Surrogate-model predictions.

CaYTeSe [R3m] by ML-HSE06 hybrid DFT => estimated band gap 0.00 eV
Pd [Fm-3m, #225], dilute limit of Ir doping by ML-r2SCAN meta-GGA => heat of solution from its element 0.46 eV
CaMg2 on 4H-SiC(000-1) by ML-r2SCAN with HSE06 band edges (remark: this method failed a lab check) => electron barrier 2.13 eV
K(110) on ZrO2(110) (polar orthorhombic hafnia structure) by ML-r2SCAN+rVV10 with HSE06 band edges => electron barrier 1.02 eV
fcc Au, dilute limit of Pt doping by ML-r2SCAN meta-GGA => heat of solution from its element 0.05 eV
amorphous Ge85Ti15 oxide by an ML model of a learned potential => density 3.23 g/cm³
filled skutterudite Fe4TlSb12 by ML-HSE06 hybrid DFT => estimated band gap 0.00 eV
bilayer of CuBiSb2Se6 by ML-r2SCAN+rVV10 (remark: this method failed a lab check) => work of separation 0.334 J/m²
Zr3N4 [I4/mmm, #139] by ML-r2SCAN meta-GGA => energy of formation -1.72 eV/atom
melt-quenched amorphous Si–P–S (2 at.% Si, 22 at.% P and 76 at.% S) by ML-r2SCAN meta-GGA (remark: a learned potential made the glass) => formation energy -0.12 eV/atom
P6Se7 [P21/m], P vacancy by ML-HSE06 hybrid DFT (remark: further charges may be stable) => transition level above valence band (0/-1) 1.04 eV
melt-quenched amorphous Ge–As–Sb–Te (21 at.% Ge, 30 at.% As, 17 at.% Sb and 32 at.% Te) by ML-r2SCAN meta-GGA (remark: a learned potential made the glass) => static dielectric constant 28.5
P-62m CaP(10-10) on Pm-3m CsPbBr3(100) by ML-r2SCAN+rVV10 with HSE06 band edges => valence offset (film less substrate) 0.66 eV
RuGa contact on AlSb (110) by ML-r2SCAN meta-GGA => interface energy 0.49 J/m²
SbB3Br6 [P-1, #2] by ML-HSE06 hybrid DFT => estimated band gap 3.33 eV
ordered Cs0.5Li1.5Te [C2/m, #12] by ML-HSE06 hybrid DFT => estimated band gap 3.12 eV
Bi2Si2Sb [Pmmn, #59] by ML-r2SCAN meta-GGA => shear modulus 15.6 GPa
ScTaFe [C2/m, #12] by ML-r2SCAN meta-GGA => shear modulus 50 GPa
HfZrFeCu [F-43m, #216], (110) face by ML-r2SCAN meta-GGA => work function 3.99 eV
Na11TlRh6F36 [P3, #143] by ML-r2SCAN meta-GGA => hole mass 45 m_e
amorphous Mo67Si33 oxynitride with 20% N by ML-r2SCAN meta-GGA (remark: a learned potential made the glass) => static dielectric constant 11.6
ZnSTe (18.75% Te)/MgS heterojunction (substrate: ZnSe(001)) by ML-HSE06 + spin-orbit coupling (remark: this method failed a lab check) => hole barrier from the first layer into the second 1.78 eV
Zr9Ta7C24 [Pm], (10-1) surface by ML-r2SCAN meta-GGA => surface energy 1.88 J/m2
Ti3Fe5As4 [Pm, #6] by ML-r2SCAN meta-GGA => phonon-limited resistivity at 300 K 162 μΩ cm
Ho2Cu(SO4)2(TeO3)2 [P-1, #2], (011) face, from the bulk band edges by ML-HSE06 hybrid DFT (remark: 4f levels left out) => ionization energy 8.34 eV
Nb2W3Mo2 [I4/mmm, #139], (001) face by ML-r2SCAN meta-GGA => surface energy 3.43 J/m2
ordered Zn0.5Cd0.5O [R-3m, #166], (10-14) face by ML-r2SCAN meta-GGA => surface energy 0.69 J/m2
Sm2(CN2)3 [R-3c, #167] by ML-HSE06 hybrid DFT => electronic permittivity 3.42
C8H6ClFO3 [P21], (10-1) surface by ML-r2SCAN+rVV10 => surface energy 0.14 J/m2
GaAs0.1875Sb0.8125/AlP on InP(001) by ML-HSE06 + spin-orbit coupling (remark: this method failed a lab check) => electron barrier from the first layer into the second -0.48 eV
Mg6Sc3Ni4Ir2 [P4mm, #99], (111) face by ML-r2SCAN meta-GGA => surface energy 1.40 J/m2
IrO2 (100) (P42/mnm) grown on CaGeN2 (001) (I-42d) by ML-r2SCAN+rVV10 (remark: this method failed a lab check) => work of separation 3.09 J/m²